Calculated results with some random noise added

According to approximate HSE06, $\mathrm{Y_{Al}}$–$\mathrm{Cl_{O}}$ in α-Al$_2$O$_3$ in R-3c has a binding energy (positive if they attract) (Fermi level at the valence band's top) of 0.33 eV.
At the approximate HSE06 level, $\mathrm{N_{O}}$–$\mathrm{Ga_{Hf}}$ in hafnium zirconium oxide HfZrO$_4$ in Pc (an ordered alloy) shows a transition level above valence band (+2/+1) of 1.91 eV.
At the approximate HSE06 level, $\mathrm{Sc_{Al}}$–$\mathrm{Ge_{Al}}$ in 2H-AlN shows a transition level above valence band (+1/-1) of 4.97 eV.
According to approximate HSE06, N on O's site next to N on O's site in HfO2 in Pca21 has a binding energy (positive if they attract) (Fermi level at the conduction band's bottom) of -0.2 eV.
At the approximate HSE06 level, $\mathrm{H_{i}}$–$\mathrm{P_{Si}}$ in Si$_2$N$_2$O in Cmc2$_1$ shows a binding energy (positive if they attract) (between neutral defects) of 3.45 eV.
At the approximate r2SCAN level, Mn migration by the vacancy mechanism in Ru in P63/mmc (hcp, on Ru's site, paired with a vacancy of Ru) shows a migration barrier (in all three dimensions) of 2.01 eV.
At the approximate HSE06 level, $\mathrm{V_{O}}$–$\mathrm{La_{Zr}}$ in zircon-type ZrSiO$_4$ shows a binding energy (positive if they attract) (between neutral defects) of 3.84 eV.
At the approximate HSE06 level, $\mathrm{Y_{Ge}}$–$\mathrm{F_{O}}$ in hexagonal GeO$_2$ (remark: the host may rearrange around F_O–Y_Ge(+2)) shows a transition level above valence band (+2/+1) of 0.78 eV.
At the approximate HSE06 level, diffusion of Sc-site La via Sc vacancies in bixbyite Sc$_2$O$_3$ in Ia-3 (3- charge state) shows a migration barrier (in all three dimensions) of 2.67 eV.
At the approximate HSE06 level, $\mathrm{Sc_{Zr}}$–$\mathrm{F_{O}}$ in monoclinic ZrO$_2$ in P2$_1$/c shows a binding energy (positive if they attract) (between neutral defects) of 5.05 eV.
At the approximate HSE06 level, $\mathrm{H_{i}}$–$\mathrm{Sr_{La}}$ in A-La$_2$O$_3$ shows a binding energy (positive if they attract) (Sr_La(-1) + H_i(-1) → Sr_La–H_i(-2)) of 0.24 eV.
According to approximate HSE06, Sn on Si's site next to interstitial Co in diamond cubic Si in Fd-3m has a binding energy (positive if they attract) (Sn_Si(0) + Co_i(+1) → Sn_Si–Co_i(+1)) of 0.4 eV.
According to approximate HSE06, N on O's site next to N on O's site in β-Ga2O3 in C2/m has a transition level above valence band (+3/+2) of 1.9 eV.
At the approximate HSE06 level, Be on B's site next to a vacancy of N in BN in F-43m shows a transition level above valence band (0/-1) of 5.48 eV.
At the approximate HSE06 level, $\mathrm{V_{O}}$–$\mathrm{Si_{Ga}}$ in indium gallium zinc oxide InGaZnO$_4$ in P2/m (an ordered alloy) shows a binding energy (positive if they attract) (Fermi level at the valence band's top) of -0.52 eV.
At the approximate HSE06 level, $\mathrm{Ga_{Si}}$–$\mathrm{Ga_{Si}}$ in α-quartz SiO$_2$ shows a transition level above valence band (-1/-2) of 3.61 eV.
At the approximate HSE06 level, $\mathrm{C_{N}}$–$\mathrm{As_{N}}$ in wurtzite GaN shows a binding energy (positive if they attract) (As_N(+1) + C_N(0) → As_N–C_N(+1)) of 1.43 eV.
At the approximate HSE06 level, $\mathrm{Si_{In}}$–$\mathrm{N_{O}}$ in bixbyite In$_2$O$_3$ in Ia-3 shows a binding energy (positive if they attract) (N_O(+3) + Si_In(+1) → N_O–Si_In(+4)) of 0.65 eV.
At the approximate HSE06 level, diffusion of interstitial Ru in zinc blende ZnTe in F-43m (neutral charge state, unpaired electrons: 2) (remark: The search reached its limit of time before it had tried every likely hop, so a lower path is likelier than usual) shows a migration barrier (in all three dimensions) of 0.71 eV.
At the approximate HSE06 level, Na migration by the vacancy mechanism in MgO in Fm-3m (rock-salt, on Mg's site, paired with a vacancy of Mg, charge -3) (remark: The guest and the vacancy have formal charges of one sign, so they may repel, and be kept together only by the definition) shows a migration barrier (in all three dimensions) of 1.33 eV.
At the approximate HSE06 level, $\mathrm{V_{O}}$–$\mathrm{N_{O}}$ in rhombohedral LaAlO$_3$ in R-3c shows a binding energy (positive if they attract) (N_O(+1) + v_O(+2) → N_O–v_O(+3)) of 0.19 eV.
At the approximate HSE06 level, $\mathrm{P_{Si}}$–$\mathrm{F_{C}}$ in 4H-SiC in P6$_3$mc shows a transition level above valence band (+3/+2) of 0.12 eV.
According to approximate HSE06, $\mathrm{V_{Y}}$–$\mathrm{N_{O}}$ in cubic Y$_2$O$_3$ has a transition level above valence band (0/-3) of 3.18 eV.
According to approximate HSE06, diffusion of interstitial Al in anatase TiO$_2$ in I4$_1$/amd (3+ charge state) has a migration barrier (in all three dimensions) of 1.03 eV.